Machine-learning estimates for known or invented materials (not simulated directly).

Within ML-r2SCAN meta-GGA, Hf2Si2Pt6Rh [P-31m, No. 162] (remark: probably metallic, and in good metals electrons carry most of the heat) is found to have a minimum lattice thermal conductivity of 0.801 W/(m K).
La2HfAs2Pd3Pt6 [P-62m, No. 189] was studied in ML-r2SCAN meta-GGA (remark: probably metallic, and in good metals electrons carry most of the heat), where its minimum lattice thermal conductivity equals 0.634 W/(m K).
Within ML-r2SCAN meta-GGA, ZnGd2S4 [Fd-3m, No. 227] is found to have a minimum lattice thermal conductivity of 0.642 W/(m K).
Within ML-r2SCAN meta-GGA, Ta4Ti8Ga3Pb3C6 [C2/m, No. 12] (remark: probably metallic, and in good metals electrons carry most of the heat) is found to have a minimum lattice thermal conductivity of 0.97 W/(m K).
Mg2ZnNiO6 [P63/mmc] was studied in ML-r2SCAN meta-GGA, where its minimum lattice thermal conductivity equals 1.73 W/(m K).
Within ML-r2SCAN meta-GGA, Y10Fe7C12 [C2/m] (remark: probably metallic, and in good metals electrons carry most of the heat) is found to have a minimum lattice thermal conductivity of 1.10 W/(m K).
Within ML-r²SCAN+rVV10, Ag2Al2TeS3 [C2] is found to have a minimum lattice thermal conductivity of 0.577 W/(m K).
MoSb3 [Fm-3m] was studied in ML-r2SCAN meta-GGA (remark: probably metallic, and in good metals electrons carry most of the heat), where its minimum lattice thermal conductivity equals 0.573 W/(m K).
Pd2IrSe6 [C2/m] was studied in ML-r2SCAN meta-GGA (remark: probably metallic, and in good metals electrons carry most of the heat), where its minimum lattice thermal conductivity equals 0.517 W/(m K).
HfCrSi [Pnma, No. 62] was studied in ML-r2SCAN meta-GGA (remark: probably metallic, and in good metals electrons carry most of the heat), where its minimum lattice thermal conductivity equals 1.06 W/(m K).
Nb2BTe4Pd2 [Ima2, No. 46] was studied in ML-r2SCAN meta-GGA (remark: probably metallic, and in good metals electrons carry most of the heat), where its minimum lattice thermal conductivity equals 0.486 W/(m K).
Within ML-r²SCAN+rVV10, BaHf4InTe10Au2 [I222] (remark: probably metallic, and in good metals electrons carry most of the heat) is found to have a minimum lattice thermal conductivity of 0.354 W/(m K).